Rough figures, taken from calculations and perturbed at random.

The table lists the approximate r2SCAN (VASP, relaxed) segregation energy relative to the bulk for arsenic replacing silicon at site 1 (surrounded by 1 Ti and 4 Si) in atomic plane 2 of sample 11 of an amorphous Ti0.50Si0.50 contact on silicon as -0.3 eV.
According to approximate r2SCAN (Ansatz, unrelaxed), the segregation energy relative to the bulk for silicon contacted by amorphous Ti0.50Si0.50 (wide sample 1) with P in place of Si at site 8 of plane 5 (4 neighboring Si atoms) equals about -0.06 eV.
For S for Ge in the film (site 24, with 7 Ti as neighbours) at a contact of amorphous Ti0.50(Si,Ge)0.50 on Si0.5Ge0.5, wide sample 6, the segregation energy relative to the bulk at the approximate HSE06 + spin-orbit coupling level of theory is -3.22 eV.
What does approximate HSE06 (Ansatz, unrelaxed, k points: 2) give for the segregation energy relative to the bulk of substitutional B on Ge site 2 of plane 3, with 4 Ge nearest neighbors, in sample 1 of an amorphous Ti0.50Ge0.50 contact to Ge? about -0.27 eV.
For a system consisting of Se substituting for Si in the film (site 6, 7 Ti and 2 Si neighbors) of the amorphous Ti0.50Si0.50/Si contact (wide sample 3), the approximate HSE06 + spin-orbit coupling segregation energy relative to the bulk is -1.29 eV.
Using approximate r2SCAN (VASP, relaxed), we find that the segregation energy relative to the bulk for Sn for Si in the film (site 7, with 7 Ti and 1 Si as neighbours) at a contact of amorphous Ti0.50Si0.50 on Si, sample 15 is -0.02 eV.
Property: segregation energy relative to the bulk; system: silicon contacted by amorphous Ti0.50Si0.50 (wide sample 3) with P in place of Si at site 3 of plane 5 (4 neighboring Si atoms); approximate HSE06 + spin-orbit coupling value: -0.15 eV.
The approximate HSE06 + spin-orbit coupling result for the segregation energy relative to the bulk of Se for Si in the film (site 4, with 6 Ti and 1 Si as neighbours) at a contact of amorphous Ti0.50Si0.50 on Si, sample 6 is about -2.55 eV.
The segregation energy relative to the bulk for substitutional B on Si site 2 of plane 3, with 4 Si nearest neighbors, in sample 1 of an amorphous Ni0.50Si0.50 contact to Si, according to approximate r2SCAN (VASP, relaxed), is about -0.2 eV.
Q: What is the approximate r2SCAN (VASP, relaxed) segregation energy relative to the bulk for substitutional B on Si site 1 of plane 5, with 4 Si nearest neighbors, in sample 5 of an amorphous Ti0.50Si0.50 contact to Si? A: -0.2 eV.
Evaluating the segregation energy relative to the bulk for B for Si in plane 5 (site 4, with 4 Si as neighbours) at a contact of amorphous Ti0.50Si0.50 on Si, sample 1 with approximate r2SCAN (VASP, relaxed) gives -0.8 eV.
Using approximate HSE06 + spin-orbit coupling, we find that the segregation energy relative to the bulk for As for Ge in plane 2 (site 1, with 2 Ge and 2 Si as neighbours) at a contact of amorphous Ti0.50(Si,Ge)0.50 on Si0.5Ge0.5, sample 2 is about -0.49 eV.
